Approximate values from a learned model (not simulated directly)

Calculations on CsHgCrTe3 in Cmcm with ML-r²SCAN+rVV10 yield a predicted bandgap energy of 0.1 eV.
With ML-DFT (r2SCAN), we obtain for Sr2AsPF14 in P-1 a static ε_r of 6.3.
With ML-r²SCAN with HSE06 band edges, we obtain for Fe on top of ZnO(10-10) (remark: this method failed a lab check) a Schottky barrier Φ_n of 0.0 eV.
Calculations on a-Zr0.6Y0.34Si0.06O0.993N0.558 with ML-r²SCAN+rVV10 (remark: a learned potential made the glass) yield a Young's modulus (Y) of 131 GPa.